| crystal | symmetry | case | method | remark | result |
|---|---|---|---|---|---|
| orthorhombic RbAlF₄ (021) | Pmmn, orthorhombic | from the bulk band edges | ML-r²SCAN | - | ionization potential 9.0 eV |
| tetragonal KGaSe₂ | I4̄2d, tetragonal | potassium-on-gallium antisite defect, optimal growth conditions for forming the defect | ML-r²SCAN+rVV10 with HSE06 band edges | further charges may be stable | formation energy with Fermi level in mid gap 2.1 eV |
| rhombohedral Ti₂SnN (101̄1) | R3m, rhombohedral | - | ML-r²SCAN | - | work function 3.9 eV |
| glassy Y₀.₅₆Si₀.₄₄OxNy (N/(N+O) = 0.17) | - | - | ML-r²SCAN | a learned potential made the glass | estimated gap with tail states 3.7 eV |
| junction between β-Al₁.₂₅In₀.₂₅Ga₀.₅O₃ and β-Al₀.₂₅In₀.₅Ga₁.₂₅O₃, (010) orientation, at the in-plane lattice constant of β-AlIn₀.₅Ga₀.₅O₃ | - | - | an ML model of a dielectric-dependent hybrid+SOC | this method failed a lab check | hole barrier from the first layer into the second -0.3 eV |
| orthorhombic SnP₂N₄ (010) | Cmm2, orthorhombic | from the bulk band edges | ML-HSE06 | - | ionization potential 6.3 eV |
| SiC (100) (F4̄3m)/cubic BaSe (100) heterostructure | - | - | ML-r²SCAN+rVV10 with HSE06 band edges | - | valence offset (film less substrate) 0.7 eV |
| junction between KₓAg₁₋ₓNbO₃ (x = 0.5) and KNbO₃, (001) orientation, at the in-plane lattice constant of BaTiO₃ | - | - | an ML model of a dielectric-dependent hybrid+SOC | this method failed a lab check | electron barrier from the first layer into the second -0.1 eV |
| monoclinic Ca₃YAg₆Ge₃F₂₇ | P2/m, monoclinic | - | ML-r²SCAN | without LO-TO splitting | top optical phonon 622 cm⁻¹ |
| a-Al₂O₃ covered by LaSb | - | - | ML-r²SCAN | a learned potential made the glass | unrelaxed work of separation 1.7 J/m² |
| CaSc2TiO6 | R3 | Au on Ca's site, in the growth that favours it most | ML-r²SCAN with HSE06 band edges | further charges may be stable | formation energy with Fermi level in mid gap 1.5 eV |
| a-Al₂O₃ covered by In₃Ta | - | - | ML-r²SCAN | a learned potential made the glass | unrelaxed work of separation 0.5 J/m² |
| monoclinic CsBa₆Ca₂Ce₃ | C2/c, monoclinic | - | ML-r²SCAN | - | resistivity at 300 K 150 μΩ cm |
| film of hexagonal Pt₂Si₃ (0001) on cubic ScN (100) | - | - | ML-r²SCAN+rVV10 | this method failed a lab check | work of separation 2.1 J/m² |
| Ni₂Ga₃/β-Ga₂O₃ (001) stack | - | - | ML-r²SCAN with HSE06 band edges | this method failed a lab check | electron barrier 0.9 eV |
| CaZr0.75Ti0.25O3/BiGaO3 on AgNbO3(001) | - | - | an ML model of a dielectric-dependent hybrid+SOC | this method failed a lab check | electron barrier from the first layer into the second -0.6 eV |
| glassy Si₀.₇₃Al₀.₂₇OxNy (N/(N+O) = 0.49) | - | - | ML-r²SCAN with HSE06's shift | a learned potential made the glass; this method failed a lab check | estimated Tauc gap 5.2 eV |
| amorphous C48Hf39La13 oxide | - | - | ML-r²SCAN | a learned potential made the glass | static dielectric constant 12 |
| glassy In₆Te₉₄ | - | - | ML-r²SCAN+rVV10 | a learned potential made the glass | formation energy 0.1 eV/atom |
| monoclinic LiSrCuO₂ | Cm, monoclinic | lithium diffusing interstitially, ion charge: 2, path: the easiest | ML-HSE06 on a learned potential's paths | - | migration barrier 0.4 eV |
| tetragonal BaPb₂AtF₅ | P4/nmm, tetragonal | - | ML-r²SCAN | - | hole mass 1.0 m_e |
| triclinic Ni₂Co₃O₉ | P1̄, triclinic | - | ML-r²SCAN | - | estimated band gap 0.0 eV |
| Pb(001) on BiOCl(001) (matlockite structure) | - | - | ML-r²SCAN+rVV10 | this method failed a lab check | work of separation 0.3 J/m² |
| glassy As₂₄Se₇₀Si₆ | - | - | ML-r²SCAN+D3 | a learned potential made the glass | estimated gap without tail states 1.7 eV |
| rhombohedral Sb₂Pd₅Pb₈S₁₀ | R3̄m, rhombohedral | - | ML-r²SCAN | - | shear modulus 22 GPa |
| Ca6Au3N2 | I4/mmm | - | ML-r²SCAN | - | estimated band gap 0.0 eV |
| cubic SrSc₂ (100) | Fd3̄m, cubic | - | ML-r²SCAN | - | work function 2.7 eV |
| monoclinic Ga₂HfBr₄Cl₂ (201̄) | C2/m, monoclinic | - | ML-r²SCAN+rVV10 | - | surface energy 0.1 J/m² |
| junction between InₓGa₁₋ₓSb (x = 0.3125) and InAs₁₋ₓSbₓ (x = 0.25), (001) orientation, at the in-plane lattice constant of In₀.₁₈₇₅Al₀.₈₁₂₅Sb | - | - | ML-HSE06+SOC | this method failed a lab check | hole barrier from the first layer into the second 0.3 eV |
| ZrPd8Al2 | Immm | - | ML-r²SCAN | - | plasma frequency 3.9 eV |
| monoclinic Na₂CoRuO₆ | Cc, monoclinic | - | ML-HSE06 | - | estimated band gap 1.1 eV |
| triclinic AlFe₂B₆O₁₂F₃ | P1̄, triclinic | temperature: 300 K | ML-r²SCAN | - | isotopically pure lattice thermal conductivity 8 W/(m K) |